formula  symmetry  case  method  remark  result
La3RhAg  Cmcm  -  ML-DFT (r2SCAN)  -  free-carrier plasma frequency 2.9 eV
amorphous SiO₂/N interface  -  -  ML-DFT (r2SCAN)  a learned potential made the glass; this method failed a lab check  EWF 4.0 eV
Fe₃WO₆  Ia3̄  -  ML-r²SCAN+U and HSE06  -  static ε_r 23
Zr(101̄1) contact to SrBi₂Ta₂O₉(100)  -  -  ML-r²SCAN+rVV10 with HSE06 band edges  this method failed a lab check  Schottky barrier Φ_n 0.6 eV
a-Ge₀.₂₄Si₀.₂₄Sb₀.₀₃Se₀.₃₉S₀.₁  -  -  an ML model of a learned potential  -  density (d) 3.6 g/cm^3
Ta3Ti on amorphous HfO2  -  -  ML-DFT (r2SCAN)  a learned potential made the glass  work per unit area to separate the interface without relaxation 3.6 J/m2
Sr₃GaTi₂O₉  P3̄m1  -  ML-DFT (r2SCAN)  -  predicted E_g 0.0 eV
1L GaTe in contact with Ru(101̄0)  -  -  ML-r²SCAN+rVV10 with HSE06 band edges  this method failed a lab check  Schottky barrier Φ_n 0.8 eV
InTeI  I41/a  (100) surface  ML-DFT (r2SCAN)  -  valence band maximum below the vacuum level 6.3 eV
NiAl(110)/KMgF₃(110) (cubic perovskite structure) interface  -  -  ML-r²SCAN+rVV10 with HSE06 band edges  -  Schottky barrier Φ_n 3.1 eV
CaNiSr2  P63/mmc  -  ML-DFT (r2SCAN)  -  free-carrier plasma frequency 2.4 eV
Co2Ni4Ru9Pt2Rh4  P21/m  -  ML-DFT (r2SCAN)  -  predicted E_g 0.0 eV